Output of a DFT surrogate for real and hypothetical materials:

| formula | symmetry | functional | remark | result |
|---|---|---|---|---|
| GaO6Pd3 | Fm-3m, cubic | ML-DFT (r2SCAN) | - | bulk elastic modulus 202 GPa |
| cubic copper(100) with an orthorhombic OsAs2(010) overlayer, coincidence cell 3 | - | ML-r²SCAN+rVV10 | this method failed a lab check | interface separation energy 2.30 J/m^2 |
| gallium(010) in contact with α-MoB-structured tungsten monoboride (112) | - | ML-r²SCAN+rVV10 | this method failed a lab check | work of interfacial separation per unit area 2.49 J/m^2 |
| AgBr5Cs6 | P31c, trigonal | ML-r²SCAN+rVV10 | - | hole eff. mass 9.3 mₑ |